{"formula": "BaEr4Si3", "sg": "I4/mcm", "xc": "ML-r2SCAN meta-GGA", "Debye temperature [K]": 254}
{"formula": "CaScSiGeAu2", "sg": "Cm", "xc": "ML-r2SCAN meta-GGA", "vibrational free energy (1000 K) [meV/atom]": -423}
{"formula": "Sc8Cu2Re3B2C6", "sg": "P-6m2", "xc": "ML-r2SCAN meta-GGA", "magnetisation [T]": 0.028}
{"formula": "Ga2PdSr", "sg": "Immm", "xc": "ML-r2SCAN meta-GGA", "unscreened plasma energy of free electrons [eV]": 4.49}
{"formula": "H2PRbS2", "sg": "C2/c", "xc": "ML-r2SCAN with spin–orbit coupling", "r2SCAN gap with the coupling [eV]": 3.62}
{"formula": "amorphous As32Se48Te20", "xc": "ML-r2SCAN+rVV10", "remark": "a learned potential made the glass", "mean coordination": 2.3}
{"formula": "C6H5N3S", "sg": "P21/c", "xc": "ML-r2SCAN with spin–orbit coupling", "valence spin splitting [meV]": 0.00}
{"formula": "Fe2Ni20Sn3VW2", "sg": "P4/mmm", "xc": "ML-r2SCAN meta-GGA", "states at Fermi level [per eV per atom]": 0.61}
{"formula": "BaCl2Cs2N2O6", "sg": "I41/amd", "xc": "ML-r2SCAN meta-GGA", "distance to the next valence band [eV]": 0.001}
{"formula": "Co10Er2Ge7Mn3", "sg": "Cmmm", "xc": "ML-r2SCAN meta-GGA", "reflectance (650 nm) [%]": 50.2}
{"formula": "LaAu3Ge", "sg": "Cmcm", "xc": "ML-r2SCAN meta-GGA", "states at Fermi level with spin-orbit coupling [per eV per atom]": 0.426}
{"formula": "Sr2MnTcSn4", "sg": "Amm2", "xc": "ML-r2SCAN meta-GGA", "volume [Å³ per atom]": 26.7}
{"formula": "BaSrHgP2", "sg": "Cmc21", "xc": "ML-r2SCAN with spin–orbit coupling", "conduction spin splitting [meV]": 0.0}
{"formula": "Se12H15BrO3", "sg": "P-1", "xc": "ML-r2SCAN+rVV10", "distance to the next valence band [eV]": 0.036}
{"formula": "NaCaPd6", "sg": "P4mm", "xc": "ML-r2SCAN meta-GGA", "cohesive energy [eV/atom]": 3.72}
{"formula": "LiMg2PSb", "sg": "Immm", "xc": "ML-r2SCAN meta-GGA", "permittivity at 633 nm (ε2)": 2.5}
{"formula": "Se2TeY2", "sg": "Immm", "xc": "ML-r2SCAN+rVV10", "vibrational free energy (298 K) [meV/atom]": -44}
{"formula": "AlAu4Zn3", "sg": "P4/mmm", "xc": "ML-r2SCAN meta-GGA", "interband ε2 (1.25 eV)": 13.5}
{"formula": "NbPd3Zr4", "sg": "P4/mmm", "xc": "ML-r2SCAN meta-GGA", "lowest plasma frequency [eV]": 3.32}
{"formula": "Nb2PdPt2", "sg": "C2/m", "xc": "ML-r2SCAN meta-GGA", "reflectance (450 nm) [%]": 54.9}
{"formula": "YLi4Te", "sg": "F-43m", "xc": "ML-r2SCAN meta-GGA", "absorption of a small sphere in water (400 to 700 nm) [μm²/μm³]": 25.4}
{"formula": "Ba2HgMg2S16Si4Sr3", "sg": "P3m1", "xc": "ML-r2SCAN meta-GGA", "mean sound speed [km/s]": 2.90}
{"formula": "MgOs4Sc5", "sg": "P4/m", "xc": "ML-r2SCAN meta-GGA", "resistivity times mean free path along worst axis [×10⁻¹⁶ Ω m²]": 16.0}
{"formula": "IrNi2Rh2", "sg": "C2/m", "xc": "ML-r2SCAN meta-GGA", "interband ε2 (1.25 eV)": 66}
{"formula": "F4GeZn", "sg": "P21/c", "xc": "ML-r2SCAN meta-GGA", "total infrared intensity [km/mol]": 1763}
{"formula": "Co24Mo4P21V4", "sg": "P-3m1", "xc": "ML-r2SCAN meta-GGA", "reflectance (650 nm) [%]": 55.2}
{"formula": "MgMo2O4", "sg": "I-4m2", "xc": "ML-r2SCAN meta-GGA", "hole density of states mass [m_e]": 6.1}
{"formula": "Li18Ti6CuSn3Au8", "sg": "P4/mmm", "xc": "ML-r2SCAN meta-GGA", "absorption of a small sphere in water (400 to 700 nm) [μm²/μm³]": 20.1}
{"formula": "Ti9SnS16", "sg": "P-3m1", "xc": "ML-r2SCAN meta-GGA", "reflectance (633 nm) [%]": 35.2}
{"formula": "PSY", "sg": "Pnma", "case": "300 K", "xc": "ML-r2SCAN meta-GGA", "heat capacity weighted anharmonic linewidth percent of frequency": 0.97}
{"formula": "Ni2RhSe4", "sg": "Imma", "xc": "ML-r2SCAN meta-GGA", "reflectance (633 nm) [%]": 52.4}
{"formula": "amorphous 67TiO2-33MgO (mol%)", "xc": "ML-r2SCAN with HSE06's shift", "remark": "a learned potential made the glass; this method failed a lab check", "refractive index at 633 nm": 2.203}